Estimates for ideal, clean interfaces

crystal, method, remark, work of separation [J/m²]
Cmce phosphorus(010)/P21/c lanthanum tantalate (001) interface, ML-estimated r²SCAN+rVV10, -, 0.5
P63/mmc Ti2GaC(0001) on I-42d CaGeN2(101), ML-estimated r²SCAN+rVV10, this method failed a lab check: work of separation, 2.9
P63/mmc Ta2AlC(0001)/P-3m1 titanium diselenide (0001) interface, ML-estimated r²SCAN+rVV10, -, 2.3
Cmcm Fe3Al2Si4(021)/Fm-3m hafnium nitride (100) interface, ML-estimated r²SCAN+rVV10, -, 2.7
Pnma NiSi(001) on Pm-3m HfRu(100), ML-estimated r²SCAN+rVV10, -, 4.4
Pm-3m TiRu(111)/P63/mmc Hf3Al3C5(0001) interface, ML-estimated r²SCAN+rVV10, -, 3.7
P6/mmm SrPd5(0001)/R-3m Ba2PCl(0001) interface, ML-estimated r²SCAN+rVV10, this method failed a lab check: work of separation, 0.8
Fm-3m copper(110)/Fm-3m silver(110) interface, ML-estimated r²SCAN+rVV10, -, 2.4
vanadium(110) on Co-terminated cobalt monosilicide (111) (FeSi structure), ML-estimated r²SCAN+rVV10, "this method has passed no lab check, and failed one on pairs that react", 4.7
Aea2 Si2CN4(100)/Fddd RuAl2(111) interface, ML-estimated r²SCAN+rVV10, -, 1.9
indium(101) on yttrium tantalate (010) (M′-fergusonite structure), ML-estimated r²SCAN+rVV10, this method failed a lab check: a work of adhesion's change between two substrates, 0.4
Fm-3m neodymium monoselenide (100)/Pm-3m NbIr3(110) interface, ML-estimated r²SCAN+rVV10, -, 3
Cmcm CaTi2O4(001) on Im-3m V(110), ML-estimated r²SCAN+rVV10, -, 3.1
Pm-3n niobium-germanium(100)/Fm-3m cobalt(110) interface, ML-estimated r²SCAN+rVV10, -, 4
I4/mcm ditantalum boride (101)/Imma BaAg2(011) interface, ML-estimated r²SCAN+rVV10, -, 2
Pbca palladium disulfide (001)/P-3m1 samarium oxysulfide (01-11) interface, ML-estimated r²SCAN+rVV10, -, 0.5
R-3m cadmium chloride (0001)/Pmn21 Cu2HgSiSe4(010) interface, ML-estimated r²SCAN+rVV10, -, 0.2
I4/mmm diplatinum silicide (112)/R-3m RbDyO2(10-11) interface, ML-estimated r²SCAN+rVV10, this method failed a lab check: work of separation, 1.2
I-4 boron phosphate (100)/I41/a SrAu2O4(112) interface, ML-estimated r²SCAN+rVV10, -, 1.6
P63/mmc zirconium(0001)/R-3m Ca2Pt3O8(0001) interface, ML-estimated r²SCAN+rVV10, this method failed a lab check: work of separation, 7
P-62m tantalum nitride (10-11)/I-42m silver zinc tin sulfide (001) interface, ML-estimated r²SCAN+rVV10, this method failed a lab check: work of separation, 1.2
P213 cobalt monosilicide (110)/Fm-3m palladium(110) interface, ML-estimated r²SCAN+rVV10, -, 4
CuAu(101) on lanthanum phosphate (010) (monazite structure), ML-estimated r²SCAN+rVV10, this method failed a lab check: a work of adhesion's change between two substrates, 0.5
Pm-3n trichromium silicide (100)/Fm-3m lead selenide (110) interface, ML-estimated r²SCAN+rVV10, this method failed a lab check: work of separation, 1.9